crystal & functional & remark & interfacial work of separation [J/m2] \\
\hline
Cu$_2$S (100) [P4$_3$2$_1$2] covered by Dy$_2$O$_3$ (110) [Ia-3] & ML-r²SCAN+rVV10 & this method failed a lab check & 1.09 \\